Machine-learning estimates, not calculations

When the La–Fe complex (La_Al–Fe_Al) in sapphire (Al2O3) is calculated with ML-HSE06 hybrid DFT, the E_bind (energy cost of separating the pair) for Fe_Al′′ + La_Al× -> (Fe_Al-La_Al)′′ is 0.44 eV.
When the Ca–C complex (Ca_Sn–C_O) in tetragonal rutile SnO2 is calculated with surrogate HSE06 hybrid DFT, the E_bind (energy cost of separating the pair) for C_O•••••• + Ca_Sn′′ -> (C_O-Ca_Sn)•••• is 5.22 eV.
We ran ML-predicted HSE06 hybrid DFT on the Cl–Cl complex (Cl_C–Cl_C) in 3C-SiC [F-43m] and found that its E_bind (energy cost of separating the pair) for neutral pair from neutral constituents is 0.45 eV.
We ran ML-estimated HSE06 hybrid DFT on the Ta–N complex (Ta_B–N_B) in h-BN [P63/mmc] and found that its E_bind (energy cost of separating the pair) for neutral pair from neutral constituents is 1.83 eV.
We ran ML-estimated HSE06 hybrid DFT on Mo on Hf's site next to Y on Hf's site in HfO2 [Pca21] and found that its E_bind (energy cost of separating the pair) for Mo_Hf′′′′ + Y_Hf′ -> (Mo_Hf-Y_Hf)′′′′′ is -0.39 eV.
When the Be–In complex (Be_i–In_Ga) in monoclinic Ga2O3 is calculated with ML-estimated HSE06 hybrid DFT, the E_bind (energy cost of separating the pair) for neutral pair from neutral constituents is 0.19 eV.
We ran ML-predicted HSE06 hybrid DFT on the In–Cu complex (In_Ge–Cu_Ge) in α-quartz GeO2 [P3121] and found that its E_bind (energy cost of separating the pair) for Cu_Ge• + In_Ge× -> (Cu_Ge-In_Ge)• is 1.15 eV.
When In on Sc's site next to interstitial N in cubic Sc2O3 [Ia-3] is calculated with estimated HSE06 hybrid DFT, the E_bind (energy cost of separating the pair) for In_Sc× + N_i′ -> (In_Sc-N_i)′ is 0.09 eV.
We ran ML-HSE06 hybrid DFT on the Fe–Zr complex (Fe_i–Zr_In) in c-In2O3 and found that its E_bind (energy cost of separating the pair) for Zr_In• + Fe_i•• -> (Zr_In-Fe_i)••• is -0.67 eV.
We ran estimated HSE06 hybrid DFT on the Li–Pd complex (Li_i–Pd_Ge) in zinc-blende SiGe [F-43m] (chemically ordered alloy) and found that its E_bind (energy cost of separating the pair) for Pd_Ge× + Li_i• -> (Pd_Ge-Li_i)• is 0.3 eV.
When S on C's site next to interstitial F in C [Fd-3m] is calculated with ML-HSE06 hybrid DFT, the E_bind (energy cost of separating the pair) for S_C× + F_i′ -> (S_C-F_i)′ is 1.03 eV.
When the Zr–Y complex (Zr_Cu–Y_Cu) in cuprite Cu2O is calculated with ML-HSE06 hybrid DFT, the E_bind (energy cost of separating the pair) for neutral pair from neutral constituents is 0.23 eV.
We ran surrogate HSE06 hybrid DFT on Se on As's site next to interstitial K in zinc-blende GaAs [F-43m] and found that its E_bind (energy cost of separating the pair) for Se_As• + K_i• + 2 e⁻ -> (Se_As-K_i)× is -0.07 eV.
We ran ML-HSE06 hybrid DFT on the Be–B complex (Be_Si–B_Si) in sinoite (Si2N2O) and found that its E_bind (energy cost of separating the pair) for B_Si× + Be_Si′ -> (B_Si-Be_Si)′ is 1.01 eV.
When S on N's site next to interstitial Fe in wurtzite AlN [P63mc] is calculated with ML-HSE06 hybrid DFT, the E_bind (energy cost of separating the pair) for S_N• + Fe_i• -> (S_N-Fe_i)•• is -0.69 eV.
We ran ML-predicted HSE06 hybrid DFT on the Zr–Ca complex (Zr_Ga–Ca_Ga) in zinc-blende GaP [F-43m] and found that its E_bind (energy cost of separating the pair) for Ca_Ga′ + Zr_Ga× -> (Ca_Ga-Zr_Ga)′ is 0.1 eV.
When the Cu–Zr complex (Cu_i–Zr_In) in ZB InP is calculated with ML-HSE06 hybrid DFT, the E_bind (energy cost of separating the pair) for neutral pair from neutral constituents is -0.24 eV.
When the Ti–Bi complex (Ti_Si–Bi_Si) in c-Si is calculated with ML-estimated HSE06 hybrid DFT, the E_bind (energy cost of separating the pair) for Fermi energy at the conduction band edge is 0.17 eV.
We ran surrogate HSE06 hybrid DFT on the Mn–Mg complex (Mn_Zn–Mg_Zn) in wurtzite ZnO and found that its E_bind (energy cost of separating the pair) for Mg_Zn× + Mn_Zn× -> (Mg_Zn-Mn_Zn)× is 0.02 eV.
We ran ML-predicted HSE06 hybrid DFT on the O–Si complex (O_i–Si_O) in monoclinic ZrO2 [P21/c] and found that its E_bind (energy cost of separating the pair) for Fermi energy at the conduction band edge is -0.2 eV.
When Al on In's site next to Li on Zn's site in InGaZnO4 [P2/m] (an ordered alloy) is calculated with estimated HSE06 hybrid DFT, the E_bind (energy cost of separating the pair) for Al_In× + Li_Zn• -> (Al_In-Li_Zn)• is 0.15 eV.
We ran ML-estimated HSE06 hybrid DFT on the C–O complex (C_i–O_F) in cubic CaF2 [Fm-3m] and found that its E_bind (energy cost of separating the pair) for O_F′ + C_i′ -> (O_F-C_i)′′ is -0.35 eV.
When the H–Li complex (H_i–Li_Ti) in rutile TiO2 [P42/mnm] is calculated with ML-estimated HSE06 hybrid DFT, the E_bind (energy cost of separating the pair) for Li_Ti′′′ + H_i• -> (Li_Ti-H_i)′′ is 0.32 eV.
We ran ML-predicted HSE06 hybrid DFT on the Mn–Ga complex (Mn_Ti–Ga_O) in tetragonal SrTiO3 and found that its E_bind (energy cost of separating the pair) for Fermi energy at mid-gap is 1.02 eV.